Properties predicted by machine learning

[ML-r2SCAN+rVV10 with HSE06 band edges] Fm-3m PbF2(111) on P3121 Se(10-10): valence band step from Se to PbF2 = -1.9 eV
[ML-r²SCAN] a-HfO2/Ni3Cd interface, interfacial oxygen 4.5 nm⁻² (remark: a learned potential made the glass): W_sep (unrelaxed) = 2.5 J/m^2
[an ML model of a dielectric-dependent hybrid with spin–orbit coupling] KTaO3/CaZrxSn1−xO3 (x = 0.5) heterostructure on PbSnO3(001) (remark: this method failed a lab check): valence band step from CaZr0.5Sn0.5O3 to KTaO3 = 0.6 eV
[ML-r²SCAN] a-Al2O3/crystalline Hf3AlN4 interface (remark: a learned potential made the glass; this method failed a lab check): metal gate effective work function = 4.5 eV
[ML-r²SCAN] K3AsSe5(136) (Pmm2): surface energy γ = 0.2 J/m^2
[ML-r2SCAN+rVV10] TlAg3Se2 (C2/m), (201) surface: surface energy γ = 0.4 J/m^2
[ML-r2SCAN with HSE06's shift] barium silicon lanthanum oxide glass (Ba0.44Si0.38La0.18O1.47) (remark: a learned potential made the glass; this method failed a lab check): estimated Tauc optical gap = 5.6 eV
[ML-r2SCAN+rVV10] YAl2TeAuS4 (P63/mmc), Al and Te on each other's sites, charge: 0: formation energy of a close antisite pair = 4.4 eV
[ML-GW (G0W0@r2SCAN)] zinc orthotellurate (P21/c): estimated bandgap = 3.8 eV
[ML-r²SCAN] PrSc2Ta2Al20Ni (Fd-3m): free-carrier plasma frequency = 2.5 eV
[ML-r²SCAN] Pt (Fm-3m), dilute Cu solute: solution energy referenced to the solute's elemental chemical potential = -0.4 eV
[ML-r²SCAN] NaLiGeF6 (P312): m_h* = 27 mₑ
[ML-r²SCAN] ScReSi (P-62m): incompressibility = 182 GPa
[ML-r2SCAN+rVV10] Pd4Au5In(10-2) (P-1): work function = 5.1 eV
[ML-r2SCAN+rVV10 with HSE06 band edges] PtSe2 monolayer/In(001) (remark: this method failed a lab check): electron Schottky barrier = 0.7 eV
[ML-r2SCAN+rVV10] Ba2Mg4P2O11 (P21): formation energy per atom = -3.0 eV per atom
[an ML model of a learned potential] S-Ga-Te-Si-Sb glass (24 at.% Ga, 18 at.% Te, 17 at.% Si and 8 at.% Sb, balance S): mass density ρ_m = 3.7 g/cc
[ML-r²SCAN] Pt5ZrSb(001) (P4/mmm): work function = 4.9 eV
[ML-r²SCAN] Hf5Ni4Ru (P4/mmm): estimated bandgap = 0.0 eV
[ML-r²SCAN] AlV5Cr3Mo (P-4m2): electron-phonon resistivity at 300 K = 44 μΩ-cm
[ML-r2SCAN with hybrid band edges] GaN channel with an a-B0.7Ti0.3ON0.43 dielectric (remark: a learned potential made the glass; this method failed a lab check): ΔE_c (barrier for electrons) = 1.7 eV
[ML-r²SCAN] MgPd2Al2 (C2/c): free-carrier plasma frequency = 4.9 eV
[ML-r²SCAN] calcium scandate (Fd-3m), Sc and Ca on each other's sites, charge: 0: formation energy of a close antisite pair = 0.9 eV
[ML-HSE06 with spin–orbit coupling] AlAs1−xPx (x = 0.6875)/GaAs1−xPx (x = 0.5625) heterostructure on GaAs0.3125P0.6875(001) (remark: this method failed a lab check): valence band step from GaAs0.4375P0.5625 to AlAs0.3125P0.6875 = -0.7 eV
[ML-r²SCAN] ZnY2Se4 (Fd-3m), Zn and Y on each other's sites, charge: 0: formation energy of a close antisite pair = 1.9 eV
[ML-r2SCAN+rVV10] amorphous Si22Se40Ta31Sb7 (remark: a learned potential made the glass): ΔE_form = -0.5 eV per atom
[ML-r2SCAN with HSE06 band edges] calcium sulphide (F-43m), point defect V_S, in the growth that favours it most (remark: further charges may be stable): formation energy (E_F = E_g/2) = 0.6 eV
[ML-r2SCAN with hybrid band edges] 3C-SiC channel with an a-HfO1.71N0.19 dielectric (remark: a learned potential made the glass; this method failed a lab check): ΔE_c (barrier for electrons) = 2.2 eV
[ML-r²SCAN] Cr2MnSi6 (C222), (501) surface: work function = 4.5 eV
[ML-r2SCAN with HSE06's shift] magnesium tantalum tellurium oxide glass (Mg0.44Ta0.4Te0.16O1.76) (remark: a learned potential made the glass; this method failed a lab check): estimated Tauc optical gap = 4.5 eV
[ML-r²SCAN] CrGa2Al7(001) (P4/mnc): surface energy γ = 1.1 J/m^2
[ML-r2SCAN+rVV10] carbon (P63/mmc), dilute Ti solute: solution energy referenced to the solute's elemental chemical potential = 4.5 eV